Learned estimates of DFT results for possibly hypothetical materials (not calculations).

ML-r2SCAN predicts that ZnCu3Po4 in I-42m, No. 121 has a plasma frequency of 4.24 eV.